Machine-learning estimates, not calculations

{"formula": "Ti₃O(10-11)/LiCl(100) interface", "xc": "surrogate r2SCAN+rVV10", "remark": "this method failed a lab check: work of separation", "work of separation [J/m2]": 0.7}
{"formula": "P6/mmm SrAg5(10-10) on I41/amd WB(001)", "xc": "surrogate r2SCAN+rVV10", "work of separation [J/m2]": 2.2}
{"formula": "K₂Pt(111)/SrSb₂O₆(11-20) interface", "xc": "surrogate r2SCAN+rVV10", "work of separation [J/m2]": 1.1}
{"formula": "P63/mmc Tm(0001) on Pnma ZrGe(001)", "xc": "surrogate r2SCAN+rVV10", "work of separation [J/m2]": 2.8}
{"formula": "Pm-3m SrTiO3(110) on Ibam SiS2(010)", "xc": "surrogate r2SCAN+rVV10", "work of separation [J/m2]": 0.2}
{"formula": "NaF(100)/CuGaS₂(110) interface", "xc": "surrogate r2SCAN+rVV10", "work of separation [J/m2]": 0.3}
{"formula": "LiYF₄(112) (scheelite structure)–Ni(001) interface", "xc": "surrogate r2SCAN+rVV10", "remark": "this method failed a lab check: a work of adhesion's change between two substrates", "work of separation [J/m2]": 0.7}
{"formula": "ZrIr₃(110)/VIr₃(100) interface", "xc": "surrogate r2SCAN+rVV10", "work of separation [J/m2]": 6.1}
{"formula": "OsSi(110)/SrCN₂(01-12) interface", "xc": "surrogate r2SCAN+rVV10", "work of separation [J/m2]": 1.1}
{"formula": "Zr₅Si₃(10-10)/Ni₂Si(100) interface", "xc": "surrogate r2SCAN+rVV10", "work of separation [J/m2]": 4.4}
{"formula": "Ag₂O(110)/HfS₂(0001) interface", "xc": "surrogate r2SCAN+rVV10", "work of separation [J/m2]": 0.7}
{"formula": "P6/mmm SrAg5(0001) on Pnma NdGaO3(110)", "xc": "surrogate r2SCAN+rVV10", "remark": "this method failed a lab check: work of separation", "work of separation [J/m2]": 1.2}
{"formula": "CaCd₂As₂(10-11)/SrMg₂As₂(10-11) interface", "xc": "surrogate r2SCAN+rVV10", "work of separation [J/m2]": 1.3}
{"formula": "Pt₂B(0001)/GeSe(100) interface", "xc": "surrogate r2SCAN+rVV10", "remark": "this method failed a lab check: work of separation", "work of separation [J/m2]": 1.6}
{"formula": "Pm-3m Cu3Au(100) on R-3m Sr3P2O8(01-12)", "xc": "surrogate r2SCAN+rVV10", "remark": "this method failed a lab check: work of separation", "work of separation [J/m2]": 0.8}
{"formula": "Cu₃Ge(100)/SrCN₂(11-20) interface", "xc": "surrogate r2SCAN+rVV10", "remark": "this method failed a lab check: work of separation", "work of separation [J/m2]": 0.8}
{"formula": "Ir₃Si(001)/LaZn(110) interface", "xc": "surrogate r2SCAN+rVV10", "work of separation [J/m2]": 4.2}
{"formula": "Rh(111)/NiAs(10-10) interface", "xc": "surrogate r2SCAN+rVV10", "work of separation [J/m2]": 3.1}
{"formula": "Ti₂O₃(01-12)/SeO₂(100) interface", "xc": "surrogate r2SCAN+rVV10", "remark": "this method failed a lab check: work of separation", "work of separation [J/m2]": 1.2}
{"formula": "Pnma Ir2Si(001) on Pm-3m KZnF3(100)", "xc": "surrogate r2SCAN+rVV10", "remark": "this method failed a lab check: work of separation", "work of separation [J/m2]": 0.8}
{"formula": "MgAu(110)/NaInS₂(10-14) interface", "xc": "surrogate r2SCAN+rVV10", "remark": "this method failed a lab check: work of separation", "work of separation [J/m2]": 0.8}
{"formula": "Fm-3m Ir2P(100) on Pm-3m RuAl(100)", "xc": "surrogate r2SCAN+rVV10", "work of separation [J/m2]": 5.4}
{"formula": "CaO(110) (rock salt structure)–Ga(010) interface", "xc": "surrogate r2SCAN+rVV10", "remark": "this method failed a lab check: a work of adhesion's change between two substrates", "work of separation [J/m2]": 1.5}
{"formula": "NbSe₂(0001)/Co₂MnSn(100) interface", "xc": "surrogate r2SCAN+rVV10", "work of separation [J/m2]": 2.1}